Rough figures, taken from calculations and perturbed at random.

Applied to Al0.375Ga0.625As/Zn0.375Mg0.625S on Ge(110), approximate HSE06 + SOC gives the VBM of Al₀.₃₇₅Ga₀.₆₂₅As relative to Zn₀.₃₇₅Mg₀.₆₂₅S as about 2.24 eV.
With the approximate HSE06 + SOC functional, the VBM of Si₀.₄₆₈₇₅Ge₀.₅₃₁₂₅ relative to Si₀.₂₈₁₂₅Ge₀.₇₁₈₇₅ for Si0.46875Ge0.53125/Si0.28125Ge0.71875 on Si0.25Ge0.75(001) works out to -0.22 eV.
Approximate HSE06 + SOC predicts the VBM of GaSb relative to In₀.₆₈₇₅Al₀.₃₁₂₅As for the gallium antimonide/InAlAs (68.75% In) interface on a (001) GaSb substrate to be 0.35 eV.
The table lists the approximate HSE06 + SOC VBM of InP relative to In₀.₆₂₅Al₀.₃₇₅As₀.₇₅P₀.₂₅ for the indium phosphide/In₀.₆₂₅Al₀.₃₇₅As₀.₇₅P₀.₂₅ interface on a (001) InP substrate as about -0.13 eV.
Density functional theory with approximate HSE06 + SOC puts the VBM of Si relative to Si₀.₆₅₆₂₅Ge₀.₃₄₃₇₅ for Si/Si0.65625Ge0.34375 on Si(110) at -0.5 eV.
Method: approximate HSE06 + SOC; property: VBM of In₀.₃₁₂₅Ga₀.₆₈₇₅Sb relative to InAs₀.₈₇₅Sb₀.₁₂₅; structure: the InGaSb (31.25% In)/InAsSb (12.5% Sb) interface on a (110) GaSb substrate; value: about 0.70 eV.
The short answer is that the approximate dielectric-dependent hybrid + SOC VBM of KTaO₃ relative to YIn₀.₇₅Lu₀.₂₅O₃ for the potassium tantalate/YIn₀.₇₅Lu₀.₂₅O₃ interface on a (001) Ba₀.₅Pb₀.₅TiO₃ substrate is -0.1 eV.
In the approximate HSE06 + SOC description of the germanium/Al₀.₆₂₅Ga₀.₃₇₅P₀.₇₅Sb₀.₂₅ interface on a (110) Ge substrate, the VBM of Ge relative to Al₀.₆₂₅Ga₀.₃₇₅P₀.₇₅Sb₀.₂₅ is 0.9 eV.
The approximate HSE06 + SOC number for the VBM of Zn₀.₃₁₂₅Cd₀.₅Mg₀.₁₈₇₅S relative to ZnSe₀.₈₇₅Te₀.₁₂₅ of the Zn₀.₃₁₂₅Cd₀.₅Mg₀.₁₈₇₅S/ZnSeTe (12.5% Te) interface on a (001) ZnSe₀.₉₃₇₅Te₀.₀₆₂₅ substrate is about -1.12 eV.
